Machine-learning estimates, not calculations

Crystal	Method	Remark	Work of separation [J/m^2]
Fm-3m Ag(111) on I4/mmm ZrAl3(101)	estimated r2SCAN+rVV10	-	2.28
Pnma PtGe(001) on P63/mmc AuSn(0001)	estimated r2SCAN+rVV10	-	1.76
I-43d Cu15Si4(110) on Fm-3m KH(110)	estimated r2SCAN+rVV10	this method failed a lab check: work of separation	1.05
Ga(010) on B-ended NbB2(0001) (aluminium diboride structure)	estimated r2SCAN+rVV10	this method has passed no lab check, and failed one on pairs that react	2.42
Sr(111)/NiSi2(110) (fluorite type) interface	estimated r2SCAN+rVV10	this method has passed no lab check, and failed one on pairs that react	2.07
P63/m Nb3Se4(10-10) on a Fm-3m PrH2(111) substrate	estimated r2SCAN+rVV10	-	1.38
Cmcm BaPd(010) on I41/amd LuPO4(110)	estimated r2SCAN+rVV10	this method failed a lab check: work of separation	0.65
I41md NbAs(101) on a P4/mmm CoPt(101) substrate	estimated r2SCAN+rVV10	-	3.15
P63/mmc Ti(0001) on an I4/mcm Co2B(101) substrate	estimated r2SCAN+rVV10	-	5.74
P-3m1 Ti2O(10-10) on an I4/mmm MoSi2(101) substrate	estimated r2SCAN+rVV10	-	4.34
I4/mmm NbGa3(101) on an Im-3m K(110) substrate	estimated r2SCAN+rVV10	-	1.1
Fm-3m Co2FeAl(100) on Fd-3m Ge(100)	estimated r2SCAN+rVV10	this method failed a lab check: work of separation	3.89
F-43m InSb(111)A on R-3m Ba3P2O8(0001)	estimated r2SCAN+rVV10	-	0.45
P4/mmm FePt(001) on a P4/mmm K2PdCl4(001) substrate	estimated r2SCAN+rVV10	this method failed a lab check: work of separation	0.13
I4/mmm Na2HgO2(110) on an I222 Ag2BaSnS4(001) substrate	estimated r2SCAN+rVV10	-	0.34
P63/mmc Co(0001) on Cmcm Sr3Sn2O7(100)	estimated r2SCAN+rVV10	this method failed a lab check: work of separation	0.74
Os(0001)/CaWO4(112) (scheelite type) interface	estimated r2SCAN+rVV10	this method failed a lab check: a work of adhesion's change between two substrates	0.89
Pm-3m ScPd3(100) on a P21/c MoO2(010) substrate	estimated r2SCAN+rVV10	-	2.38
Fm-3m Au(111) on Pmmn Cu3Al(021)	estimated r2SCAN+rVV10	-	2.77
Fm-3m Cu(110) on Fd-3m Lu2Sn2O7(110)	estimated r2SCAN+rVV10	this method failed a lab check: work of separation	1.46
Im-3m K(110) on a Cmcm ZrGe2(021) substrate	estimated r2SCAN+rVV10	-	1.05
Fm-3m ThSe(100) on a P63/mmc V2AlC(10-10) substrate	estimated r2SCAN+rVV10	-	1.56
I41/amd Sn(100) on a P-4m2 AlGaAs2(100) [zincblende (110)] substrate	estimated r2SCAN+rVV10	this method failed a lab check: work of separation	0.82
Pm-3m ScRh3(110) on R3m NiS(02-21)	estimated r2SCAN+rVV10	-	3.09